Estimated by a model fitted to DFT

When Ta on Ga's site next to Ta on Ga's site in wurtzite GaN is calculated with surrogate HSE06 (remark: shallow levels aren't counted), the (+3/+2) level measured from the valence band maximum is 1.57 eV. When Zn on the In sublattice paired with Cl occupying one O site at nearest-neighbour distance in bixbyite In2O3 is calculated with ML-predicted HSE06 (remark: shallow levels aren't counted), the ε(+2/+1) above the valence band maximum is 0.16 eV. We ran estimated HSE06 on Ag on Si's site next to S on C's site in 4H-SiC (space group P63mc) (remark: shallow levels aren't counted) and found that its thermodynamic charge transition level (+2/+1) from the valence band is 0.03 eV. When a complex of a Ca atom occupying a Hf site and Fe on the Hf site in monoclinic HfO2 is calculated with ML-estimated HSE06 (remark: shallow levels aren't counted), the transition level above valence band (0/-1) is 0.99 eV. We ran ML-predicted HSE06 on P on the Al sublattice directly beside Cr at an interstitial site in α-Al2O3 (remark: shallow levels aren't counted) and found that its (-2/-3) level measured from the valence band maximum is 7.34 eV.